Estimated by a model fitted to DFT

Formula; Space group; Case; Functional; Remark; (+/0) thermodynamic transition level above the valence band edge [eV]
monoclinic zirconium(IV) oxide; P21/c, no. 14; Ni–Ni complex (Ni_i–Ni_i); surrogate HSE; shallow levels aren't counted; 3.15